# Approximate values from a learned model for materials that may not exist

Cd4Zn4SeS7 (P1) by ML-r2SCAN+rVV10 -> bulk modulus K 70 GPa
Sc2Zr2N3 (C2/m), (11-1) surface plane by ML-r²SCAN -> surface formation energy 1.89 J/m²
Al0.6875Ga0.3125P/InAs0.5P0.5 interface (substrate: InAs0.3125P0.6875(110)) by ML-HSE06 + SOC (remark: this method failed a lab check) -> valence-band edge of Al0.6875Ga0.3125P above that of InAs0.5P0.5 -0.23 eV
Al48ZrGe11O96 (C2/m) by ML-r²SCAN -> bulk modulus K 212 GPa
NaCoF3 (C2/m) by ML-HSE -> ion-clamped dielectric constant 2.11
Mg2Sc3ZrON5 (Pm) by ML-r2SCAN+rVV10 -> bulk modulus K 193 GPa
Ti3InGeS6 (P1), neutral vacant Ti site, titanium-rich environment by ML-r2SCAN+rVV10 -> formation enthalpy 3.56 eV
NaIn2Bi (P4/mmm) by ML-r²SCAN -> elastic shear modulus 8.9 GPa
V3B2/diamond(110) interface by ML-r²SCAN -> interfacial energy γ 4.05 J/m²
SrCe3O8 (P-1), absolute temperature 300 K by ML-r2SCAN+U -> isotope-pure lattice thermal conductivity (LTC) 3.5 W m⁻¹ K⁻¹
Ga4SnS7 (Pmn21) by ML-HSE -> predicted bandgap 3.36 eV
rhombohedral NaNbO3 (R3c) by ML-r²SCAN -> ε(0) 40.1
interface between a-Al0.5Lu0.5O0.33N0.78 and 4H-SiC by ML-r2SCAN with hybrid band edges (remark: a learned potential made the glass; this method failed a lab check) -> conduction band offset (Al0.5Lu0.5O0.33N0.78 relative to 4H-SiC) -0.04 eV
BiAlO3/YInO3 on SrHf0.25Ti0.75O3(001) by an ML model of a dielectric-dependent hybrid + SOC (remark: this method failed a lab check) -> conduction-band edge of YInO3 above that of BiAlO3 1.69 eV
ZrOS(110) [P213]/CuInS2(101) [I-42d] heterojunction by ML-r2SCAN+rVV10 with HSE06 band edges -> valence-band edge of ZrOS above that of CuInS2 -1.45 eV
Ni2GeSnS4 (I-42m), (001) surface, from the bulk band edges by ML-r2SCAN+rVV10 -> E_vac − E_VBM 4.83 eV
K2Sr2Mg2SiTe3 (Cmm2) by ML-r²SCAN -> formation energy from the elements -1.15 eV/atom
RbI(100) [Fm-3m]/BiNbO4(010) [Pnna] heterojunction by ML-r2SCAN+rVV10 with HSE06 band edges -> valence-band edge of RbI above that of BiNbO4 0.36 eV
NdCe3Rh4 (P4/mmm), (110) surface by ML-r²SCAN -> Ead of O using r²SCAN -2.07 eV
V2O3F3 (R-3m) by ML-r²SCAN -> formation energy from the elements -2.84 eV/atom
a-SiO2/a-HfO2 interface with Y–U oxide interlayer (cation ratio 75:25) by ML-r²SCAN (remark: a learned potential made the glass; this method failed a lab check; the HfO2 is largely crystalline) -> threshold voltage shift -0.282 V
Re in Ti at 700 K by ML-r²SCAN -> intergranular segregation free energy -0.44 eV
amorphous Si0.86Ti0.09Y0.05O1.32N0.44 by ML-r²SCAN (remark: a learned potential made the glass) -> energy of formation per atom -2.43 eV/atom
Ag2Pt2Ti2O9 (P-3c1) by ML-r²SCAN -> bulk modulus K 139 GPa